Output of a DFT surrogate for known or invented materials

compound, method, interface energy [J/m2]
Y5Sn3 on β-Ga2O3(-201), ML-DFT-r2SCAN, -4.57
Hf2Cu/O-terminated diamond(100), ML-DFT-r2SCAN, -5.74
Ta/AlGaSb2(001), ML-DFT-r2SCAN, 0.75
VNi2/β-Ga2O3(001), ML-DFT-r2SCAN, 1.33
ZrIr3 on GaN(000-1), ML-DFT-r2SCAN, 1.45
ScSn2/AlP(001), ML-DFT-r2SCAN, 0.30
Pt3In/AlGaAs2(110), ML-DFT-r2SCAN, 0.07
VB2/CdZnTe2(110), ML-DFT-r2SCAN, 1.73
Ti5Ge3/AlGaN2(0001), ML-DFT-r2SCAN, 0.47
ScPd3 on ZnO(10-10), ML-DFT-r2SCAN, -0.76
LaSi2/c-BN(001), ML-DFT-r2SCAN, 3.06
YRh on 6H-SiC(000-1), ML-DFT-r2SCAN, 1.28
IrSi/β-Ga2O3(100), ML-DFT-r2SCAN, 1.14
Ni3Ge/β-Ga2O3(-201), ML-DFT-r2SCAN, 1.71
RhBi2/β-Ga2O3(010), ML-DFT-r2SCAN, 1.58
Zr2Pd/SiGe(100), ML-DFT-r2SCAN, -0.52
LaS on ZnO(000-1), ML-DFT-r2SCAN, -2.07
V3Ir/AlGaN2(0001), ML-DFT-r2SCAN, 1.32
IrSi on ZnSe(110), ML-DFT-r2SCAN, 1.71
RhBi/GaN(0001), ML-DFT-r2SCAN, 1.64
Ca2In/CdZnTe2(001), ML-DFT-r2SCAN, -1.86
Ta2Co on N-terminated diamond(001), ML-DFT-r2SCAN, 2.49
PtAl2 on GaAs(001), ML-DFT-r2SCAN, 1.02
RhSn2/Ge(111), ML-DFT-r2SCAN, 0.64